Surrogate-model predictions

When the Cl_{Si}–S_{Si} pair in Si is calculated with ML-HSE06 hybrid DFT, the binding energy of the complex (Cl_{Si}[0] + S_{Si}[0] ⇌ (Cl_{Si}-S_{Si})[0], positive if bound) is 2.7 eV. When the Al_{Si}–In_{Si} pair in 4H-SiC (space group No. 186) is calculated with ML-estimated HSE06 hybrid DFT, the binding energy of the complex (Al_{Si}[1−] + In_{Si}[0] ⇌ (Al_{Si}-In_{Si})[1−], positive if bound) is 0.14 eV. We ran ML-HSE06 hybrid DFT on the Mo_{Hf}–Ni_{i} pair in m-HfO2 and found that its binding energy of the complex (Mo_{Hf}[1−] + Ni_{i}[1−] ⇌ (Mo_{Hf}-Ni_{i})[2−], positive if bound) is 0.77 eV. We ran ML-predicted r2SCAN meta-GGA on migration of the Ca_{N}–V_{N} pair in ZrN (space group No. 225) (rock-salt) and found that its migration barrier is 3.41 eV.